| Formula | Space group | System | Theory | Remark | Transition level above valence band (0/-1) [eV] |
|---|---|---|---|---|---|
| Cs7K6BeBi5 | Pbcn | Li on Cs's site | ML-r2SCAN+rVV10 with HSE06 band edges | further charges may be stable | 1.18 |